ML-r²SCAN predicts that cubic Cu2In [Fd-3m] has a reflectance (550 nm) of 73.9 %.